formula & space group & method & elastic constant (C66) [GPa] \\
\hline
BaMnRhP2 & I-4m2 & ML-DFT-r2SCAN & 46 \\
Ba4 Li4 Mg1 Sn1 Te9 & I$\bar{4}$2m, #121 & ML-r2SCAN+rVV10 & 18 \\
Ga1 Ge12 La6 Ni9 Te2 & P2$_1$, #4 & ML-DFT-r2SCAN & 53 \\
Hg2Mg2ZnS5 & I-4m2 & ML-r2SCAN+rVV10 & 14 \\
Zr4NiAl3 & P4/mmm & ML-DFT-r2SCAN & 62 \\
Cr1 Mg3 Ni1 & Cmcm, #63 & ML-DFT-r2SCAN & 56 \\
Cl1 H11 N1 O2 Rh1 Si6 & P$\bar{1}$, #2 & ML-r2SCAN+rVV10 & 6 \\
Pd2 Si1 Y1 & I4$_1$/amd, #141 & ML-DFT-r2SCAN & 47 \\